ML-r2SCAN+rVV10 gives AgAl3P2Te2 in No. 115 a phonon free energy at 1000 K of -362 meV per atom. ML-DFT (r2SCAN) predicts that Mg5Ag6Al in No. 71 has a bare conduction-electron plasma energy E_p of 7.38 eV. ML-DFT (r2SCAN) predicts that Y3MnFe2C6 in Amm2 has a Fermi-level spin polarization magnitude of 1.6 %. ML-DFT (r2SCAN) predicts that ScAuW in No. 216 has a shear wave velocity of 2.16 km s⁻¹. ML-DFT (r2SCAN) predicts that Ba2Pd6CoP in C2/m has a reflectivity for light of wavelength 550 nm of 51.2 %. ML-r2SCAN+U gives Ni2FeRhO6 in No. 146 an ε_2^inter(0.75 eV) of 11.7. ML-r2SCAN+rVV10 predicts that Cs4MgBi2 in C2/c has a maximum ω_LO(Γ) of 273 cm⁻¹. ML-r2SCANh gives K15Mo4O20 in No. 2 a magnetisation μ_0M of 0.020 T. ML-DFT (r2SCAN) gives Al5Ge3S in No. 193 a P-wave velocity V_P of 5.90 km s⁻¹. ML-DFT (r2SCAN) predicts that Ca2AcSbO6 in Pc has an energy separation ΔE to the next valence band of 0.003 eV. ML-r2SCAN+rVV10 predicts that C6H2BrCl3 in No. 7 has an energy separation between the two lowest conduction bands of 0.02 eV. ML-r2SCAN+rVV10 shifted to the HSE06 gap gives ordered K2.5Li0.5As in No. 194 a direct absorption edge (α = 10 μm⁻¹) of 2.10 eV. ML-r2SCAN with spin–orbit coupling gives Mg2ZrO4 in No. 12 a spin splitting of the valence band of 0.00 meV. ML-DFT (r2SCAN) predicts that Pa3Fe9Ag2Sn13Pd3 in P4mm has a universal anisotropic index of 0.281. ML-DFT (r2SCAN) predicts that Y17Mg10Zn2In21Ir in No. 123 has an ε_2^inter(1 eV) of 41.8. ML-DFT (r2SCAN) gives La3Al3Ca in No. 63 a LSPR quality factor −ε′/ε″ (λ = 633 nm) of 0.20.